Predictions of a model fitted to DFT for known or invented materials:

When CoSi₂ (110) covered by SrHfO₃ (010) is calculated with ML-r2SCAN+rVV10 (remark: this method failed a lab check), the work of separation is 1.52 J/m².
We ran ML-r2SCAN with hybrid band edges on Hf₀.₇Ta₀.₃O₂.₁₅ in contact with monolayer WSe₂ (remark: a learned potential made the glass; this method failed a lab check) and found that its electron barrier is 1.02 eV.
We ran ML-r²SCAN on ScPd on CdZnTe2(001) and found that its interface energy is 0.02 J/m².
We ran ML-r²SCAN on FePd₇Be₈(100) surface (I4₁32) and found that its work function is 4.55 eV.